Crystal & Symmetry & Theory & E$_{coh}$ per atom [eV/atom] \\
\hline
Li$_{7}$Au$_{3}$Bi$_{6}$ & #220 & ML-r²SCAN & 2.54 \\
ScNb$_{2}$Tc$_{2}$ & #63 & ML-r²SCAN & 6.19 \\
YCu11Zn & R3 & ML-r²SCAN & 3.81 \\
Sr4In5 & P63/mcm & ML-r²SCAN & 2.62 \\
Mg$_{3}$Zn$_{2}$Ga$_{12}$Ag$_{3}$ & #8 & ML-r²SCAN & 2.53 \\
Co$_{3}$BeTi$_{4}$ & #160 & ML-r²SCAN & 4.91 \\
SiNbO$_{4}$ & #14 & ML-r²SCAN & 6.58 \\
Sr$_{2}$CaO$_{2}$Br$_{2}$ & #12 & ML-r²SCAN & 4.77 \\
MnTeS & #156 & ML-r²SCAN+rVV10 & 3.64 \\
Ca$_{2}$Fe$_{4}$Ga$_{3}$Ge & #115 & ML-r²SCAN & 3.73 \\
ordered W$_{0.5}$Mo$_{0.5}$Al & #71 & ML-r²SCAN & 5.30 \\
Bi$_{3}$Mg$_{2}$Sn$_{2}$ & #12 & ML-r²SCAN & 2.49 \\
CdSiAg$_{2}$Se$_{3}$S & #2 & ML-r²SCAN+rVV10 & 3.38 \\
BiInCl$_{6}$ & #5 & ML-r²SCAN+rVV10 & 2.98 \\
Mg$_{5}$OGa$_{2}$ & #55 & ML-r²SCAN & 2.86 \\
Ba$_{4}$ZnAl$_{10}$C$_{10}$ & #12 & ML-r²SCAN & 5.08 \\
Ca$_{5}$Te$_{7}$ & #12 & ML-r²SCAN+rVV10 & 3.89 \\
CaMg$_{2}$(AsO$_{4}$)$_{2}$ & #148 & ML-r²SCAN & 4.88 \\
Cs2CaThAg2Se5 & R-3m & ML-r²SCAN+rVV10 & 4.21 \\
NiZn$_{15}$Sn$_{16}$Sb$_{16}$As$_{16}$ & #1 & ML-r²SCAN+rVV10 & 2.93 \\
Th$_{7}$In$_{4}$Ru$_{14}$WO$_{40}$ & #8 & ML-r²SCAN & 6.02 \\
Ba$_{2}$In$_{7}$Ga$_{26}$Au$_{9}$ & #47 & ML-r²SCAN & 3.05 \\
zinc pyrophosphate & #12 & ML-r²SCAN & 4.86 \\
La$_{5}$Co$_{4}$Cu & #164 & ML-r²SCAN & 4.20 \\